| crystal | symmetry | method | remark | result |
|---|---|---|---|---|
| GaTaO2 | Pmma, orthorhombic | ML-r2SCAN | - | plasma frequency 4.3 eV |
| Cu3Tc on an a-SiO2 substrate | - | ML-r2SCAN | a learned potential made the glass | unrelaxed work of separation 0.5 J/m² |
| ScCl3(0001) (R-3)/Si2N2O(110) (Cmc21) junction | - | ML-r2SCAN+rVV10 with HSE06 band edges | - | valence offset (film less substrate) -1.9 eV |
| Mg0.42Sr0.32Si0.26O1.26 glass | - | an ML model of a learned potential | - | density 3.5 g/cm³ |